Compound; Method; Remark; Conduction band offset of the second layer with respect to the first layer [eV]
strontium stannate/KSb0.5Ta0.5O3 interface on SrTiO3(001); an ML model of a dielectric-dependent hybrid + SOC; this method failed a lab check; 0.75
β-Ga1.5Al0.5O3/β-AlGa0.5In0.5O3 interface on β-Al0.5Ga1.5O3(−201); an ML model of a dielectric-dependent hybrid + SOC; this method failed a lab check; -0.12
barium stannate/silver niobate interface on BaZr0.75Sn0.25O3(001); an ML model of a dielectric-dependent hybrid + SOC; this method failed a lab check; 0.24
Ag0.5K0.5NbO3/lanthanum scandate interface on GdScO3(001); an ML model of a dielectric-dependent hybrid + SOC; this method failed a lab check; 3.18
β-Al1.25In0.5Ga0.25O3/β-Al0.5In0.25Ga1.25O3 interface on β-Al1.25In0.25Ga0.5O3(001); an ML model of a dielectric-dependent hybrid + SOC; this method failed a lab check; -0.22
KTaO3/LaAl0.5Sc0.5O3 on CaTiO3(001); an ML model of a dielectric-dependent hybrid + SOC; this method failed a lab check; 2.80
β-Ga2O3/β-Ga0.5Al1.5O3 interface on β-Ga2O3(010); an ML model of a dielectric-dependent hybrid + SOC; this method failed a lab check; 1.46
BiSc0.25Al0.75O3/sodium antimonate interface on Sr0.5Pb0.5Hf0.75Sn0.25O3(001); an ML model of a dielectric-dependent hybrid + SOC; this method failed a lab check; -1.41
SrSn0.25Zr0.75O3/calcium stannate interface on KTa0.25Nb0.75O3(001); an ML model of a dielectric-dependent hybrid + SOC; this method failed a lab check; -1.77
lanthanum scandate/SrHf0.25Zr0.75O3 interface on SrTiO3(001); an ML model of a dielectric-dependent hybrid + SOC; this method failed a lab check; -0.82
β-Al0.25In0.25Ga1.5O3/β-Al1.5In0.25Ga0.25O3 on β-Al1.5Ga0.5O3(001); an ML model of a dielectric-dependent hybrid + SOC; this method failed a lab check; 0.94
β-Al1.25In0.25Ga0.5O3/β-AlGa0.75In0.25O3 interface on β-In0.25Ga1.75O3(−201); an ML model of a dielectric-dependent hybrid + SOC; this method failed a lab check; -0.13
potassium niobate/Ca0.5Ba0.5ZrO3 interface on LaYO3(001); an ML model of a dielectric-dependent hybrid + SOC; this method failed a lab check; 2.28
β-Al0.75In0.5Ga0.75O3/β-Ga1.75In0.25O3 interface on β-Ga2O3(010); an ML model of a dielectric-dependent hybrid + SOC; this method failed a lab check; -0.19
Ba0.5Pb0.5Zr0.5Sn0.5O3/LaAl0.25Lu0.75O3 on PbZr0.5Hf0.5O3(001); an ML model of a dielectric-dependent hybrid + SOC; this method failed a lab check; 2.12
lead titanate/Pb0.5Ba0.5TiO3 interface on PrScO3(001); an ML model of a dielectric-dependent hybrid + SOC; this method failed a lab check; -0.07
SrTi0.75Sn0.25O3/strontium stannate interface on NdScO3(001); an ML model of a dielectric-dependent hybrid + SOC; this method failed a lab check; -0.02
β-Al0.75In0.25GaO3/β-Al0.75Ga1.25O3 on β-AlIn0.25Ga0.75O3(−201); an ML model of a dielectric-dependent hybrid + SOC; this method failed a lab check; 0.06
La0.5Y0.5Al0.5In0.5O3/calcium stannate interface on SrTiO3(001); an ML model of a dielectric-dependent hybrid + SOC; this method failed a lab check; -1.93
β-Ga0.5Al1.5O3/β-Al1.25In0.25Ga0.5O3 interface on β-Al0.75Ga1.25O3(010); an ML model of a dielectric-dependent hybrid + SOC; this method failed a lab check; -0.82
LaGaO3/BaZr0.25Sn0.75O3 on SrHfO3(001); an ML model of a dielectric-dependent hybrid + SOC; this method failed a lab check; -0.88
KSb0.75Ta0.25O3/sodium antimonate interface on CaTiO3(001); an ML model of a dielectric-dependent hybrid + SOC; this method failed a lab check; -0.39
PbZr0.25Ti0.75O3/Na0.5Ag0.5TaO3 on YInO3(001); an ML model of a dielectric-dependent hybrid + SOC; this method failed a lab check; 0.46
La0.5Y0.5Al0.25In0.75O3/KSb0.5Nb0.5O3 interface on KTaO3(001); an ML model of a dielectric-dependent hybrid + SOC; this method failed a lab check; -1.15